ML estimates:

ML-r2SCAN+rVV10 run on Sr15H19NO5 [P-1] finished: mean electron mass = 1.83 electron masses